Estimated by a model fitted to DFT

Formula  Theory  Remark  Work of separation [J/m²]
hexagonal BeO (10-10) with an orthorhombic NiGe (011) overlayer  ML-predicted r²SCAN+rVV10  this method failed a lab check: work of separation  0.56
Pm-3m Ba3SnO(111) on F-43m AlAs(111)A  ML-predicted r²SCAN+rVV10  this method failed a lab check: work of separation  1.69
hexagonal NbN (10-12) with an orthorhombic Hf3AlN (021) overlayer  ML-predicted r²SCAN+rVV10  -  4.35
tetragonal CuBSe2 (101) with a tetragonal Ba2Nb5O9 (001) overlayer  ML-predicted r²SCAN+rVV10  this method failed a lab check: work of separation  0.94